Estimated by a model fitted to DFT

* orthorhombic Bi$_2$GeO$_5$ (100)/orthorhombic La$_2$TiO$_5$ (100) junction: ML-estimated r2SCAN+rVV10 ideal work of separation (W$_{sep}$) 2 J m⁻²
* monoclinic Nb$_2$Se (100)/cubic Nb (110) junction: ML-estimated r2SCAN+rVV10 ideal work of separation (W$_{sep}$) 3.27 J m⁻²
* cubic CoS$_2$ (100)/monoclinic Sr$_2$Ru$_3$O$_{10}$ (10$\bar{1}$) junction: ML-estimated r2SCAN+rVV10 ideal work of separation (W$_{sep}$) 1.01 J m⁻²
* cubic Co$_2$MnSn (100)/cubic IrAs$_3$ (100) junction: ML-estimated r2SCAN+rVV10 (remark: this method failed a lab check: work of separation) ideal work of separation (W$_{sep}$) 3.04 J m⁻²
* cubic PbSe (111)/hexagonal SrAgP (10$\bar{1}$2) junction: ML-estimated r2SCAN+rVV10 ideal work of separation (W$_{sep}$) 0.75 J m⁻²
* P63/mmc Mo2GaC(0001) on Fm-3m CeO2(110): ML-estimated r2SCAN+rVV10 (remark: this method failed a lab check: work of separation) ideal work of separation (W$_{sep}$) 2.66 J m⁻²
* monoclinic ScNbO$_4$ (11$\bar{1}$)/monoclinic ScTaO$_4$ (11$\bar{1}$) junction: ML-estimated r2SCAN+rVV10 ideal work of separation (W$_{sep}$) 2.46 J m⁻²
* cubic SrMg (100)/cubic InP (100) junction: ML-estimated r2SCAN+rVV10 (remark: this method failed a lab check: work of separation) ideal work of separation (W$_{sep}$) 2.75 J m⁻²
* cubic LaTe (100)/monoclinic Y$_2$Si$_2$O$_7$ (010) junction: ML-estimated r2SCAN+rVV10 (remark: this method failed a lab check: work of separation) ideal work of separation (W$_{sep}$) 0.82 J m⁻²
* cubic Al (111)/cubic Mo$_3$Si (110) junction: ML-estimated r2SCAN+rVV10 ideal work of separation (W$_{sep}$) 4.56 J m⁻²
* interface between Ce (111) and Si-terminated X1 oxyorthosilicate-structured La$_2$SiO$_5$ (010): ML-estimated r2SCAN+rVV10 (remark: this method failed a lab check: a work of adhesion's change between two substrates) separation work 1.28 J m⁻²
* tetragonal Ta$_4$N$_5$ (100)/tetragonal ScVO$_4$ (100) junction: ML-estimated r2SCAN+rVV10 (remark: this method failed a lab check: work of separation) ideal work of separation (W$_{sep}$) 2.12 J m⁻²
* Pm-3n Cr3Si(100) on I-4 BPO4(100): ML-estimated r2SCAN+rVV10 (remark: this method failed a lab check: work of separation) ideal work of separation (W$_{sep}$) 0.73 J m⁻²
* interface between CoAl (110) and fluorite-structured BaF$_2$ (110): ML-estimated r2SCAN+rVV10 (remark: this method failed a lab check: a work of adhesion's change between two substrates) separation work 0.46 J m⁻²
* F-43m ZrCoBi(100) on Pnma LaYO3(001): ML-estimated r2SCAN+rVV10 ideal work of separation (W$_{sep}$) 1.59 J m⁻²
* interface between Sb (0001) and TiSi$_2$ (111) (C49 type): ML-estimated r2SCAN+rVV10 (remark: this method has passed no lab check, and failed one on pairs that react) separation work 0.78 J m⁻²